Surrogate-model predictions

compound & symmetry & system & functional & remark & result \\
\hline
4H-SiC & - & Mg_{Si}-Bi_{Si} complex & ML-predicted HSE06 & shallow levels aren't counted & transition level above valence band (0/-1) 0.75 eV \\
diamond-cubic Ge & Fd-3m & N on Ge's site next to interstitial Ni & estimated HSE06 & shallow levels aren't counted & transition level above valence band (+1/-1) 0.15 eV \\